{"compound": "Nb2MoSe4S2", "space_group": "P-6m2", "method": "ML-r2SCAN+rVV10", "enthalpy of formation [eV/atom]": -1.0}
{"compound": "AuMgSc3Y28Zr2", "space_group": "I4mm", "method": "ML-GGA-PBEsol", "enthalpy of formation [eV/atom]": 0.0}
{"compound": "full-Heusler NbRu2Sn", "method": "ML-r²SCAN", "enthalpy of formation [eV/atom]": -0.3}
{"compound": "NaGeAsTe", "space_group": "Pna21", "method": "ML-r²SCAN", "enthalpy of formation [eV/atom]": -0.4}
{"compound": "Ac5Ru2", "space_group": "C2/c", "method": "ML-r²SCAN", "enthalpy of formation [eV/atom]": -0.2}
{"compound": "CLaO", "space_group": "C2/m", "method": "ML-GGA-PBEsol", "enthalpy of formation [eV/atom]": -2.0}
{"compound": "Li2O5Sc2Zn", "space_group": "Cm", "method": "ML-HSE06", "enthalpy of formation [eV/atom]": -2.8}
{"compound": "MoIrB3", "space_group": "Cmcm", "method": "ML-r²SCAN", "enthalpy of formation [eV/atom]": -0.3}